Predictions of a model fitted to DFT for known or invented materials:

Calculations on a neutral Ru vacancy (V_{Ru}) in monoclinic ruthenium oxide Ru12O29 in C2/m (Ru-rich) with ML-r²SCAN yield an unrelaxed defect formation energy of 8 eV.

Calculations on a neutral Ba vacancy (V_{Ba}) in hexagonal Ba-Sn compound Ba5Sn3 in P6_3/mcm (Ba-rich) with ML-r²SCAN+rVV10 yield an unrelaxed defect formation energy of 2.5 eV.

With ML-r²SCAN, we obtain for a neutral S vacancy (V_{S}) in orthorhombic actinium thulium sulfide AcTmS3 in Pnma (S-rich) an unrelaxed defect formation energy of 4.9 eV.

With ML-r²SCAN+rVV10, we obtain for a neutral Mg vacancy (V_{Mg}) in triclinic magnesium gallium telluride MgGaTe2 in P-1 (Mg-rich) an unrelaxed defect formation energy of 2.8 eV.

With ML-r²SCAN, we obtain for a neutral Ni vacancy (V_{Ni}) in orthorhombic nickel monosilicide in Pnma (Ni-rich) an unrelaxed defect formation energy of 2.3 eV.

With ML-r²SCAN, we obtain for a neutral Sb vacancy (V_{Sb}) in tetragonal Cu3Sb2As2O11 in I-42m (Sb-rich) an unrelaxed defect formation energy of 7 eV.

Calculations on a neutral Ta vacancy (V_{Ta}) in tetragonal yttrium tantalum carbide YTa4C5 in I4/m (Ta-rich) with ML-r²SCAN yield an unrelaxed defect formation energy of 6 eV.

With ML-r²SCAN, we obtain for a neutral Ni vacancy (V_{Ni}) in cubic Nb-Ni-Bi compound NbNiBi in F-43m (Ni-rich) an unrelaxed defect formation energy of 1.4 eV.

Calculations on a neutral V vacancy in V3Te7 in Im-3m (V-rich) with ML-r²SCAN yield an unrelaxed defect formation energy of 2.1 eV.

Calculations on a neutral Pt vacancy (V_{Pt}) in orthorhombic barium platinum phosphide BaPt5P2 in Immm (Pt-rich) with ML-r²SCAN yield an unrelaxed defect formation energy of 0.9 eV.

With ML-r²SCAN, we obtain for a neutral O vacancy (V_{O}) in trigonal cesium barium neptunium oxide CsBaNpO4 in P-3m1 (O-rich) an unrelaxed defect formation energy of 5 eV.

With ML-r²SCAN, we obtain for a neutral Mg vacancy (V_{Mg}) in monoclinic magnesium phosphide MgP2 in C2/c (Mg-rich) an unrelaxed defect formation energy of 4.0 eV.

With ML-r²SCAN, we obtain for a neutral Pt vacancy (V_{Pt}) in trigonal Mg-Ag-Pt compound Mg3AgPt17 in P-3m1 (Pt-rich) an unrelaxed defect formation energy of 1.1 eV.

Calculations on a neutral Pd vacancy (V_{Pd}) in cubic cobalt palladium selenide Co8PdSe8 in Fm-3m (Pd-rich) with ML-r²SCAN yield an unrelaxed defect formation energy of 1.1 eV.

With ML-r²SCAN, we obtain for a neutral Sn vacancy (V_{Sn}) in orthorhombic Rh-Sn compound RhSn2 in Cmcm (Sn-rich) an unrelaxed defect formation energy of 2.0 eV.

With ML-r²SCAN, we obtain for a neutral B vacancy (V_{B}) in monoclinic lithium magnesium boride Li5Mg5B4 in C2/c (B-rich) an unrelaxed defect formation energy of 2.3 eV.